Estimates, from a fitted model

# ML-estimated average volume per atom [Å³ per atom]; ML-estimated modulus of elasticity [GPa]; ML-estimated indentation hardness [GPa]
CsNaO is 21.7 31.7 1.48
SbCBr4NO (#176) is 27.6 12.5 0.91
AgIn2Si3 is 21.0 79 3.65
EuRhAl4Ge2 is 19.16 123 5.4
H8I2C10N2PdBr2 is 15.61 12.8 1.62
Co2HgH12Se4Cl4O4 (P21/c) is 14.67 23.4 1.13
KSn2F5 is 18.39 30.7 1.25
CuCl2O8 is 13.73 28.0 1.82
GdFe2Cl8 is 25.2 23.3 1.34
Hf2Sb3S is 22.5 127 3.39
AgZnAlSe3 is 23.6 59 2.09
Er2B9V5 is 10.20 404 19.5
Mg3Nb2O8 is 11.12 196 8.9
KY2Si2Te2O5 (P4/mmm) is 19.13 72 5.6
AuI0.9F0.1 is 30.9 16.6 0.56
CaMoO6Se is 13.91 66 3.01